Neural-network predictions for materials that may not exist:

- GdSO₄F [No. 12]: ML-r²SCAN (remark: without LO-TO splitting) highest-frequency Γ mode without LO–TO splitting 1221 cm^-1
- InGaSeS [No. 194]: ML-r2SCAN+rVV10 (remark: without LO-TO splitting) highest-frequency Γ mode without LO–TO splitting 325 cm^-1
- SrLaCo₃As₂S₄O₅ [No. 4]: ML-r2SCAN+U (remark: without LO-TO splitting) highest-frequency Γ mode without LO–TO splitting 746 cm^-1
- BaMoO₃(SeO₃) [No. 14]: ML-r²SCAN (remark: without LO-TO splitting) highest-frequency Γ mode without LO–TO splitting 927 cm^-1
- Mg₂FeAuF₁₀ [No. 85]: ML-r²SCAN (remark: without LO-TO splitting) highest-frequency Γ mode without LO–TO splitting 623 cm^-1
- Mg₈BrN₄Cl₃ [No. 69]: ML-r²SCAN (remark: without LO-TO splitting) highest-frequency Γ mode without LO–TO splitting 628 cm^-1
- CeB₂O₄Cl [No. 2]: ML-r2SCAN+U (remark: without LO-TO splitting) highest-frequency Γ mode without LO–TO splitting 1484 cm^-1
- Na₂MgSiSn₃Se₈ [No. 10]: ML-r2SCAN+rVV10 (remark: without LO-TO splitting) highest-frequency Γ mode without LO–TO splitting 308 cm^-1
- LiY(AlH4)4 [P-42m]: ML-r2SCAN+rVV10 (remark: without LO-TO splitting) highest-frequency Γ mode without LO–TO splitting 2001 cm^-1
- Ag₂FeGaO₄ [No. 164]: ML-r2SCAN+U (remark: without LO-TO splitting) highest-frequency Γ mode without LO–TO splitting 676 cm^-1
- ZnRuSb₄ [No. 44]: ML-r²SCAN (remark: without LO-TO splitting) highest-frequency Γ mode without LO–TO splitting 234 cm^-1
- BaRuZn₃ [No. 221]: ML-r²SCAN (remark: without LO-TO splitting) highest-frequency Γ mode without LO–TO splitting 267 cm^-1
- B₂(PO₄)(OH)₃ [No. 1]: ML-r²SCAN (remark: without LO-TO splitting) highest-frequency Γ mode without LO–TO splitting 3586 cm^-1
- CaIr₂B₂C [No. 139]: ML-r²SCAN (remark: without LO-TO splitting) highest-frequency Γ mode without LO–TO splitting 1294 cm^-1
- Y₂FeMoO₆ [No. 146]: ML-r2SCAN+U (remark: without LO-TO splitting) highest-frequency Γ mode without LO–TO splitting 645 cm^-1
- ordered Mg₀.₅Zn₀.₅Te [No. 122]: ML-r2SCAN+rVV10 (remark: without LO-TO splitting) highest-frequency Γ mode without LO–TO splitting 263 cm^-1
- NbAuF₆ [No. 2]: ML-r²SCAN (remark: without LO-TO splitting) highest-frequency Γ mode without LO–TO splitting 692 cm^-1
- NaZn3GaS5 [P212121]: ML-HSEsol (remark: without LO-TO splitting) highest-frequency Γ mode without LO–TO splitting 399 cm^-1
- Cs₅Mn₂CrF₁₂ [No. 2]: ML-r2SCAN+U (remark: without LO-TO splitting) highest-frequency Γ mode without LO–TO splitting 546 cm^-1
- ZnMnN₂ [No. 166]: ML-r²SCAN (remark: without LO-TO splitting) highest-frequency Γ mode without LO–TO splitting 651 cm^-1
- NiO₂ [No. 62]: ML-r2SCAN+U (remark: without LO-TO splitting) highest-frequency Γ mode without LO–TO splitting 770 cm^-1
- La₃Ni₄P₆Pt₂ [No. 69]: ML-r²SCAN (remark: without LO-TO splitting) highest-frequency Γ mode without LO–TO splitting 388 cm^-1
- Ca₂BeZn₃P₄ [No. 12]: ML-r²SCAN (remark: without LO-TO splitting) highest-frequency Γ mode without LO–TO splitting 464 cm^-1
- SrWO4 [C2]: ML-r²SCAN (remark: without LO-TO splitting) highest-frequency Γ mode without LO–TO splitting 923 cm^-1
- MnWF₆ [No. 148]: ML-r2SCAN+U (remark: without LO-TO splitting) highest-frequency Γ mode without LO–TO splitting 633 cm^-1
- In7Si3Te9Se4 [P-1]: ML-r2SCAN+rVV10 (remark: without LO-TO splitting) highest-frequency Γ mode without LO–TO splitting 487 cm^-1
- Ti₂Si₅Ge₃Se₂₀ [No. 2]: ML-r2SCANh (remark: without LO-TO splitting) highest-frequency Γ mode without LO–TO splitting 496 cm^-1
- BeGa5SiBAs8 [P2]: ML-r2SCANh (remark: without LO-TO splitting) highest-frequency Γ mode without LO–TO splitting 636 cm^-1
- Ra2Cd15Te7S12 [C2]: ML-r2SCAN+rVV10 (remark: without LO-TO splitting) highest-frequency Γ mode without LO–TO splitting 317 cm^-1
- K₃BiO₃ [No. 217]: ML-r²SCAN (remark: without LO-TO splitting) highest-frequency Γ mode without LO–TO splitting 588 cm^-1
- MgAlPuO₄F [No. 8]: ML-r²SCAN (remark: without LO-TO splitting) highest-frequency Γ mode without LO–TO splitting 721 cm^-1
- PtSe₂ [No. 164]: ML-r2SCAN+rVV10 (remark: without LO-TO splitting) highest-frequency Γ mode without LO–TO splitting 232 cm^-1